Values estimated by a neural network:

| formula | symmetry | case | functional | γ_surf [J m-2] |
|---|---|---|---|---|
| NaAg7Rh8S16 | Cm | (010) surface plane | ML-r2SCAN | 0.83 |